Learned estimates of DFT results

With ML-r2SCAN+U, we obtain for Si2V4O9 (#165) a single-crystal elastic constant C44 of 112.9 GPa.
With ML-r2SCAN, we obtain for K9La3Cu4Pd12Rh8 (#2) a single-crystal elastic constant C44 of 19.3 GPa.
With ML-r2SCAN, we obtain for BaZr4(PO4)6 (#148) a single-crystal elastic constant C44 of 56.2 GPa.
With ML-r2SCAN+rVV10, we obtain for Nb3O2 (#164) a single-crystal elastic constant C44 of 95.0 GPa.
With ML-r2SCAN, we obtain for Sr3AgIn4 (#59) a single-crystal elastic constant C44 of 16.8 GPa.
With ML-r2SCAN, we obtain for Sc4Ag5Ga (#123) a single-crystal elastic constant C44 of 46.2 GPa.
Calculations on Ba2ZrAg3 (#8) with ML-r2SCAN yield a single-crystal elastic constant C44 of 16.2 GPa.
Calculations on ZrNi2Mo4O13 (#12) with ML-r2SCAN+U yield a single-crystal elastic constant C44 of 76.4 GPa.
With ML-r2SCAN+rVV10, we obtain for La4BiPSe2 (#119) a single-crystal elastic constant C44 of 25.8 GPa.
With ML-r2SCAN, we obtain for V2Rh5Ir (#38) a single-crystal elastic constant C44 of 141.6 GPa.
With ML-r2SCAN, we obtain for Sc2MoIr9 (#123) a single-crystal elastic constant C44 of 213.8 GPa.
Calculations on Hf4AgIn5 (P4/mmm) with ML-r2SCAN yield a single-crystal elastic constant C44 of 66.6 GPa.
Calculations on MnSb3Te7S (#156) with ML-r2SCAN yield a single-crystal elastic constant C44 of 11.5 GPa.
With ML-r2SCAN+U, we obtain for Ce3Co2H3O6 (#11) a single-crystal elastic constant C44 of 52.4 GPa.
With ML-r2SCAN, we obtain for Ag6Cu5Si (#65) a single-crystal elastic constant C44 of 57.9 GPa.
Calculations on Y2Pt4InSn (#38) with ML-r2SCAN yield a single-crystal elastic constant C44 of 41.6 GPa.